| Formula | Symmetry | System | Method | Surface energy [J/m^2] |
|---|---|---|---|---|
| Al2Ca3Ge3Se4S7 | Pm-3m, no. 221 | (310) surface plane | ML-r2SCAN+rVV10 | 0.5 |
| Ga4Cu15Ge | P4/mmm, no. 123 | (113) surface plane | ML-r²SCAN | 1.4 |
| Ti2Bi5O12 | C2/m, no. 12 | (20-1) surface plane | ML-r²SCAN | 0.4 |
| Hg3I2 | Fdd2, no. 43 | (131) surface plane | ML-r2SCAN+rVV10 | 0.2 |
| AuV6Si | Pm-3, no. 200 | (201) surface plane | ML-r²SCAN | 2.5 |
| Ca5VSr2B2 | P4/mbm, no. 127 | (311) surface plane | ML-PBEsol | 0.5 |
| Ta2Si | P-62m, no. 189 | (11-20) surface plane | ML-r²SCAN | 2.7 |
| LaCa2B18 | P4/mmm, no. 123 | (113) surface plane | ML-r²SCAN | 2.0 |